Provenance: each value below was estimated by a machine-learned model emulating the named method, and none was calculated or measured. Some random noise has been added.

The ML-predicted HSE06 functional places the trap binding energy (last interstitial only, all species neutral, positive if trapped) for a single Ag interstitial bound to a vacancy decorated with three Ga on adjacent substitutional sites in Si at 3.4 eV.
The trap binding energy (last interstitial only, all species neutral, positive if trapped) obtained with ML-predicted HSE06 for germanium containing one Al atom in an interstitial position attached to the Sn4V complex is about 3.4 eV.
Estimated defect-pair binding energy for the F-on-Ge substitution paired with interstitial Ni at nearest-neighbour distance in Ge (remark: all defects neutral) (ML-predicted HSE06): 2.1 eV.
What does ML-predicted HSE06 give for the association energy (energy released on pairing, with all species neutral) of the first-neighbour pair formed by Ru substituting for Si and interstitial Sc in SiGe (F-43m)? about 2.29 eV.
In ML-predicted HSE06, the pair stabilization energy (energy saved by combining two neutral defects into a neutral complex) associated with the nearest-neighbour configuration of Cu on a host lattice site and a single W interstitial in Ge is 1.84 eV.
For the pair binding energy (energy of the isolated neutral defects minus that of the neutral pair) of a defect pair in silicon with an interstitial B atom next to vanadium on a host lattice site, ML-predicted HSE06 yields 2.4 eV.
In this work, the binding energy for Ga on a host lattice site with a single Cu interstitial as its nearest neighbour in Ge (remark: all defects neutral) at the ML-predicted HSE06 level is about 1.1 eV.
